Estimates, from a fitted model

Columns: ML-estimated thermal conductivity [W/(cm K)]; ML-estimated T_m [kelvins]; ML-estimated bulk modulus B [GPa]; ML-estimated modulus of elasticity [GPa]; ML-estimated Debye temperature [K]
rubidium europium iodide (Rb5EuI7) = 0.0074 894 12.6 15.9 113
ordered Rb0.5Na1.5S = 0.0250 1196 26.3 37.8 293
MgSi10N14 = 0.251 2115 217 304 924
Zn0.05Fe1.95SiO4 = 0.0289 1604 142 135 508
gadolinium scandium sulfide (Gd3.6Sc0.4S6) = 0.0127 1844 84 92 289
holmium iridium oxide (Ho3IrO7) = 0.0311 2015 163 190 388
zinc yttrium oxide (Zn0.94Y0.06O) = 0.114 1942 138 113 419
chromium copper lithium selenide (CrCu0.5Li0.5Se2) = 0.0135 1245 61 74 243